ML estimates for real and hypothetical materials (not first-principles results):

[ML-r²SCAN with HSE06's shift] amorphous B75K19Se6 oxynitride with 34% N (remark: a learned potential made the glass; this method failed a lab check): estimated Tauc gap = 4.83 eV
[ML-r²SCAN with HSE06's shift] amorphous As-S-Zn-Sb (24 at.% S, 13 at.% Zn and 5 at.% Sb, balance As) (remark: a learned potential made the glass; this method failed a lab check): estimated Tauc gap = 1.00 eV
[ML-r²SCAN with HSE06's shift] amorphous Hf-Ga-Y-O (cation ratio Hf:Ga:Y = 46:38:16) (remark: a learned potential made the glass; this method failed a lab check): estimated Tauc gap = 5.06 eV
[ML-r²SCAN with HSE06's shift] amorphous Hf-Al-Zr-O (cation ratio Hf:Al:Zr = 43:32:25) (remark: a learned potential made the glass; this method failed a lab check): estimated Tauc gap = 5.41 eV
[ML-r²SCAN with HSE06's shift] amorphous Si73Ta27 oxynitride with 50% N (remark: a learned potential made the glass; this method failed a lab check): estimated Tauc gap = 3.61 eV
[ML-r²SCAN with HSE06's shift] amorphous La-Hf-Bi-O (cation ratio La:Hf:Bi = 51:36:13) (remark: a learned potential made the glass; this method failed a lab check): estimated Tauc gap = 4.10 eV
[ML-r²SCAN with HSE06's shift] amorphous Al66Zr27B7 oxynitride with 50% N (remark: a learned potential made the glass; this method failed a lab check): estimated Tauc gap = 3.71 eV
[ML-r²SCAN with HSE06's shift] amorphous Si51B27K22 oxynitride with 59% N (remark: a learned potential made the glass; this method failed a lab check): estimated Tauc gap = 4.64 eV
[ML-r²SCAN with HSE06's shift] amorphous Si80Al11Y9 oxide (remark: a learned potential made the glass; this method failed a lab check): estimated Tauc gap = 6.76 eV
[ML-r²SCAN with HSE06's shift] amorphous Si6S72Te22 (remark: a learned potential made the glass; this method failed a lab check): estimated Tauc gap = 1.23 eV
[ML-r²SCAN with HSE06's shift] amorphous Si-Ca-Al-O (cation ratio Si:Ca:Al = 54:36:10) (remark: a learned potential made the glass; this method failed a lab check): estimated Tauc gap = 6.46 eV
[ML-r²SCAN with HSE06's shift] amorphous Al-Hf-La-O (cation ratio Al:Hf:La = 57:34:9) (remark: a learned potential made the glass; this method failed a lab check): estimated Tauc gap = 5.90 eV
[ML-r²SCAN with HSE06's shift] amorphous Zn55.9O20.3N23.8 (remark: a learned potential made the glass; this method failed a lab check): estimated Tauc gap = 1.80 eV
[ML-r²SCAN with HSE06's shift] amorphous In-Zn-Sn-W-O (cation ratio In:Zn:Sn:W = 40:29:20:11) (remark: a learned potential made the glass; this method failed a lab check): estimated Tauc gap = 2.84 eV
[ML-r²SCAN with HSE06's shift] amorphous Y-Se-Ge-As (25 at.% Se, 18 at.% Ge and 8 at.% As, balance Y) (remark: a learned potential made the glass; this method failed a lab check): estimated Tauc gap = 2.13 eV
[ML-r²SCAN with HSE06's shift] amorphous (Hf0.57Si0.27Ti0.16)O2 (remark: a learned potential made the glass; this method failed a lab check): estimated Tauc gap = 4.39 eV
[ML-r²SCAN with HSE06's shift] amorphous Te-Sb-Ge-Se (22 at.% Sb, 13 at.% Ge and 9 at.% Se, balance Te) (remark: a learned potential made the glass; this method failed a lab check): estimated Tauc gap = 0.66 eV
[ML-r²SCAN with HSE06's shift] amorphous Se-Te-P (32 at.% Te and 9 at.% P, balance Se) (remark: a learned potential made the glass; this method failed a lab check): estimated Tauc gap = 0.96 eV
[ML-r²SCAN with HSE06's shift] amorphous Si15.8Sr11Al9.2B7.9O31.4N24.7 (remark: a learned potential made the glass; this method failed a lab check): estimated Tauc gap = 4.75 eV
[ML-r²SCAN with HSE06's shift] amorphous Al70Ti19Si11 oxide (remark: a learned potential made the glass; this method failed a lab check): estimated Tauc gap = 4.38 eV
[ML-r²SCAN with HSE06's shift] amorphous Hf69Mo31 oxide (remark: a learned potential made the glass; this method failed a lab check): estimated Tauc gap = 3.93 eV
[ML-r²SCAN with HSE06's shift] amorphous Ca-Al-O (cation ratio Ca:Al = 55:45) (remark: a learned potential made the glass; this method failed a lab check): estimated Tauc gap = 5.12 eV
[ML-r²SCAN with HSE06's shift] amorphous La-Ti-Ba-O (cation ratio La:Ti:Ba = 42:39:19) (remark: a learned potential made the glass; this method failed a lab check): estimated Tauc gap = 4.73 eV
[ML-r²SCAN with HSE06's shift] amorphous Al-In-Ba-Ca-O (cation ratio Al:In:Ba:Ca = 45:24:25:6) (remark: a learned potential made the glass; this method failed a lab check): estimated Tauc gap = 3.82 eV